Machine-learning estimates, not calculations

Calculations on P63/mmc WSe2(0001) on Fm-3m KBr(100) with estimated r²SCAN+rVV10 yield a work of separation of 0.2 J/m2.

Calculations on the scheelite-structured LiYF4(112)–Ir(111) interface with estimated r²SCAN+rVV10 (remark: this method failed a lab check: a work of adhesion's change between two substrates) yield a work of separation of 0.5 J/m2.

With estimated r²SCAN+rVV10, we obtain for Pm-3m ZrIr3(111) on P63/mmc PdTe(0001) a work of separation of 2.9 J/m2.

With estimated r²SCAN+rVV10, we obtain for P63/mmc Tm(0001) grown on Fm-3m Pt(111) a work of separation of 5.5 J/m2.

Calculations on Pm-3m SrTl(110) on I4/mcm W5Si3(110) with estimated r²SCAN+rVV10 yield a work of separation of 2.2 J/m2.

With estimated r²SCAN+rVV10, we obtain for P4/nmm ZrSiSe(001) grown on Pm-3m PdCu3(100) a work of separation of 1.5 J/m2.

Calculations on Immm Ti3B4(001) grown on Fm-3m PbTe(110) with estimated r²SCAN+rVV10 (remark: this method failed a lab check: work of separation) yield a work of separation of 1.5 J/m2.

Calculations on Pbcn W2C(101) grown on Fm-3m SrS(100) with estimated r²SCAN+rVV10 (remark: this method failed a lab check: work of separation) yield a work of separation of 1.2 J/m2.